These calculated values have been blurred a little, so none is exact

With approximate HSE06, we obtain for Ga substituting for Si as a nearest neighbour of the Ga_Si substitutional defect in silicon an energy released by the reaction Ga_Si(-1) + Ga_Si(-1) → Ga_Si–Ga_Si(-2) of -0.35 eV. Calculations on Si on Al's site next to a vacancy of O in θ-Al2O3 (space group C2/m) with approximate HSE06 yield a binding energy (positive if they attract) (between neutral defects) of 1 eV. With approximate HSE06, we obtain for a single Ge atom replacing Si adjacent to a single Cu interstitial in α-quartz SiO2 (remark: the host may rearrange around Ge_Si–Cu_i(-1)) a thermodynamic +1/-1 level above the valence band of 4.36 eV. Calculations on In_W with a neighbouring V_W in W (space group Im-3m) (bcc) with approximate r2SCAN yield a hopping barrier for long-range diffusion (in all three dimensions) of 2.46 eV. Calculations on sulfur on the oxygen site beside niobium on the hafnium site in monoclinic HfO2 with approximate HSE06 (remark: a level of Nb_Hf–S_O may be missing) yield a complex binding energy, Nb_Hf(+1) + S_O(+2) → Nb_Hf–S_O(+3) of -0.03 eV. With approximate HSE06, we obtain for zinc at a gallium site next to zinc in place of one gallium atom in beta-Ga2O3 (space group C2/m) an association energy for Zn_Ga(-1) + Zn_Ga(0) → Zn_Ga–Zn_Ga(-1) of 0.68 eV. With approximate HSE06, we obtain for substitutional Mg on the In sublattice next to Zn in place of one In atom in c-In2O3 a ε(0/-2) referenced to the valence band edge of 1.92 eV. With approximate HSE06, we obtain for N migration by the interstitial mechanism in WSe2 (space group P63/mmc) (bulk 2H, charge -1) a migration enthalpy (within the (0 0 1) plane) of 2.61 eV.